{"formula": "Na₂HgO₂ (001) with an AuSn₄ (001) overlayer", "xc": "ML-r2SCAN+rVV10 with HSE06 band edges", "remark": "this method failed a lab check", "hole barrier [eV]": 1.7}
{"formula": "RbLaO₂ (101̄4) with a ZrRu (110) overlayer", "xc": "ML-r2SCAN+rVV10 with HSE06 band edges", "remark": "this method failed a lab check", "hole barrier [eV]": 3.8}
{"formula": "Ag₃AsSe₃ (112̄0) with a ZrTe₂ (0001) overlayer", "xc": "ML-r2SCAN+rVV10 with HSE06 band edges", "remark": "this method failed a lab check", "hole barrier [eV]": -0.1}
{"formula": "YOF (0001) with an Y₅Si₃ (0001) overlayer", "xc": "ML-r2SCAN+rVV10 with HSE06 band edges", "remark": "this method failed a lab check", "hole barrier [eV]": 5.5}
{"formula": "CuAlS₂ (110) with a LaRh₂ (111) overlayer", "xc": "ML-r2SCAN+rVV10 with HSE06 band edges", "remark": "this method failed a lab check", "hole barrier [eV]": 1.6}
{"formula": "P-6m2 WN(10-10) on P63/mmc CaIn2P2(10-10)", "xc": "ML-r2SCAN+rVV10 with HSE06 band edges", "remark": "this method failed a lab check", "hole barrier [eV]": -0.4}
{"formula": "P-3m1 PdTe2(0001) on Fd-3m Ge(111)", "xc": "ML-r2SCAN+rVV10 with HSE06 band edges", "remark": "this method failed a lab check", "hole barrier [eV]": 0.1}
{"formula": "MgNb₂O₆ (100) with a bcc W (110) overlayer", "xc": "ML-r2SCAN+rVV10 with HSE06 band edges", "remark": "this method failed a lab check", "hole barrier [eV]": 4.2}
{"formula": "LuTaO₄ (010) with a HfTe₂ (0001) overlayer", "xc": "ML-r2SCAN+rVV10 with HSE06 band edges", "remark": "this method failed a lab check", "hole barrier [eV]": 3.9}
{"formula": "MgWO₄ (110) with a Cr (100) overlayer", "xc": "ML-r2SCAN+rVV10 with HSE06 band edges", "remark": "this method failed a lab check", "hole barrier [eV]": 4.2}
{"formula": "I4/mcm W2B(101) on I4/mmm Bi2O2Se(101)", "xc": "ML-r2SCAN+rVV10 with HSE06 band edges", "remark": "this method failed a lab check", "hole barrier [eV]": 1.5}
{"formula": "P4/mmm FePt(001) on Aem2 Bi2TeO5(100)", "xc": "ML-r2SCAN+rVV10 with HSE06 band edges", "remark": "this method failed a lab check", "hole barrier [eV]": 2.1}